Approximate values: calculated results with some random noise added.

In approximate DFT-r2SCAN, the migration barrier (in all three dimensions) associated with vacancy-assisted diffusion of substitutional Ti on Zn sites in cubic ZnSe (F$\bar{4}$3m, #216, zinc-blende, q = 0) is about 0.38 eV.
Result for diffusion of interstitial P in cubic Y$_2$O$_3$ (Ia$\bar{3}$, #206, bixbyite, q = -1), approximate DFT-r2SCAN level, migration barrier (in all three dimensions): 1.32 eV.
Density functional theory with approximate DFT-HSE06 puts the migration barrier (in all three dimensions) for diffusion of interstitial He in cubic Ge (Fd$\bar{3}$m, #227, diamond-cubic, q = 0) at about 0.75 eV.
Approximate DFT-r2SCAN puts the migration barrier (in all three dimensions) for vacancy-assisted diffusion of substitutional Ti on Ga sites in cubic GaP (F$\bar{4}$3m, #216, zinc-blende, q = -2) at about 2.08 eV.
Here the migration barrier (in all three dimensions) for vacancy-assisted diffusion of substitutional Mn on Ta sites in cubic TaC (Fm$\bar{3}$m, #225, rock-salt) (remark: The lowest form has the vacancy as far from the guest as the definition allows, so they may repel, and be kept together only by the definition) is given by approximate DFT-r2SCAN as 4.90 eV.
Q: What is the approximate DFT-HSE06 migration barrier (within the (0 0 1) plane) for diffusion of interstitial Au in hexagonal AlN (P6$_3$mc, #186, wurtzite, q = -1)? A: about 0.2 eV.
Approximate DFT-r2SCAN | diffusion of interstitial Pd in hexagonal BeO (P6$_3$mc, #186, wurtzite, q = 0) | migration barrier (within the (0 0 1) plane) | about 0.54 eV
If approximate DFT-r2SCAN is used for diffusion of interstitial Mn in cubic Si (Fd$\bar{3}$m, #227, diamond-cubic, q = +1, unpaired electrons: 4), the resulting migration barrier (in all three dimensions) is 0.82 eV.
We consider diffusion of interstitial vanadium in rhombohedral Al$_2$O$_3$ (R$\bar{3}$c, #167, corundum, q = +2, unpaired electrons: 3), for which the approximate DFT-HSE06 migration barrier (along [0 0 1]) is 3.17 eV.
Note that the approximate DFT-HSE06 migration barrier (in all three dimensions) for diffusion of interstitial Cl in cubic CaF$_2$ (Fm$\bar{3}$m, #225, fluorite-type, q = +1) is about 0.88 eV.
Q: What is the approximate DFT-r2SCAN migration barrier (within the (0 0 1) plane) for diffusion of interstitial H in hexagonal SiC (P6$_3$mc, #186, 4H, q = -1)? A: about 2.66 eV.
With approximate DFT-r2SCAN, the migration barrier (in all three dimensions) for diffusion of interstitial Cl in cubic ZnTe (F$\bar{4}$3m, #216, zinc-blende, q = -1) is 1.11 eV.
The approximate DFT-r2SCAN prediction for the migration barrier (in all three dimensions) of O migration by the interstitial mechanism in ZrN (Fm-3m, rock-salt) is 2.6 eV.
[approximate DFT-r2SCAN] The migration barrier (in all three dimensions) for Br migration by the interstitial mechanism in Ge (Fd-3m, diamond-cubic, charge +1) is 1.86 eV.
The approximate DFT-r2SCAN migration barrier (within the (0 0 1) plane) for vacancy-assisted diffusion of substitutional Zn on Ta sites in hexagonal TaN (P$\bar{6}$m2, #187, WC-type) is 3.10 eV.
Approximate DFT-r2SCAN puts the migration barrier (along [0 0 1]) for diffusion of interstitial Br in tetragonal ZrSiO$_4$ (I4$_1$/amd, #141, zircon-type, q = -1) (remark: In r2SCAN a form with the displaced host atom further from the guest, or the host further rearranged, lies up to 1.1 eV below the lowest compact form) at 0.4 eV.
